Estimates, from a fitted model

# ML-estimated band gap [electronvolts]; ML-estimated formation enthalpy [eV/atom]
cubic InAs0.75N0.25 [F-43m] is 0.34 -0.16
In0.32Sn0.68Te is 0.25 -0.33
NaMn0.75Zn0.25AsO4 is 3.37 -1.9
Sr2.99Eu0.01Al2O6 is 5.39 -3.3
CsSbSe1.98O0.02 is 1.59 -0.75
RbSc(SO3)2 is 5.47 -2.2
Mg0.92Cd0.08Te is 3.21 -1.0
ZrTe0.4S1.6 is 1.02 -1.6